Surrogate-model predictions

Compound & Symmetry & System & Functional & Result \\
\hline
beta-Si$_3$N$_4$ & - & vacancy-Li pair (V$_{\mathrm{Si}}$–Li$_{\mathrm{i}}$) & estimated HSE06 hybrid DFT & complex binding energy (neutral defects, energy cost of separating the pair) 6.2 eV \\
cubic InP & F-43m & Ga-K pair (Ga$_{\mathrm{P}}$–K$_{\mathrm{i}}$) & ML-HSE06 hybrid DFT & complex binding energy (Ga$_{\mathrm{P}}$ (q = -1) + K$_{\mathrm{i}}$ (q = +1) ⇌ (Ga$_{\mathrm{P}}$-K$_{\mathrm{i}}$) (q = 0), energy cost of separating the pair) 0.51 eV \\
HfO2 & Pca21 & Ni on Hf's site next to a vacancy of O & estimated HSE06 hybrid DFT & complex binding energy (Ni$_{\mathrm{Hf}}$ (q = -3) + V$_{\mathrm{O}}$ (q = 0) ⇌ (Ni$_{\mathrm{Hf}}$-V$_{\mathrm{O}}$) (q = -3), energy cost of separating the pair) 0.97 eV \\
Si-I & - & Fe-Li pair (Fe$_{\mathrm{i}}$–Li$_{\mathrm{i}}$) & ML-estimated HSE06 hybrid DFT & complex binding energy (neutral defects, energy cost of separating the pair) 0.17 eV \\